Neural-network predictions

Within ML-DFT (r2SCAN), Cu18Si6Ge55 (space group R-3c) is found to have a transverse speed of sound of 2.91 km/s. TiNb3Mn4 (space group P4/mmm) was studied in ML-DFT (r2SCAN), where its transverse speed of sound equals 3.34 km/s. Within ML-DFT (r2SCAN), Rh2Sn4Cu6YBa3 (space group Fmmm) is found to have a transverse speed of sound of 1.84 km/s. Within ML-DFT (r2SCAN), gadolinium niobate (space group C2/c) is found to have a transverse speed of sound of 2.99 km/s. Within ML-DFT (r2SCAN), ZrGe2Si2 (space group Fddd) is found to have a transverse speed of sound of 3.51 km/s. Within ML-DFT (r2SCAN), InAsS4 (space group I-4) is found to have a transverse speed of sound of 1.91 km/s. Within ML-DFT (r2SCAN), Ti3Zn2Al4 (space group C2/m) is found to have a transverse speed of sound of 4.43 km/s. Within ML-DFT (r2SCAN), Ir3HfSc2 (space group P4/mmm) is found to have a transverse speed of sound of 2.44 km/s.